Estimates, from a fitted model

For each compound: ML-estimated formation enthalpy per atom [eV/at.]; ML-estimated thermal conductivity κ [W m⁻¹ K⁻¹]; ML-estimated bulk modulus B [GPa]
CsAuI4, -0.66, 0.439, 11
Ag2Bi, 0.06, 21.9, 73
In1.79Ga0.21O3, -1.94, 7.7, 180
Cu3ScS3, -0.96, 1.46, 80
AuRe2, 0.13, 37.3, 280
Na2H2SO5, -1.72, 1.55, 32
AlCu3P3O12, -2.15, 2.87, 72
Al2MnF8 (P-3m1), -3.62, 3.48, 90
BaSi2O12, -1.58, 2.05, 36
Sc2Ni2O5, -2.68, 6.5, 180
calcium hydride fluoride, -2.46, 4.96, 62
GeCr6Te10, -0.36, 1.48, 43
Sr2Li3Br7, -2.17, 0.81, 24
Na10Co2Se7, -1.07, 1.65, 28
Tm11Lu5O24, -3.92, 6.8, 150
SiSeO4, -1.93, 4.31, 45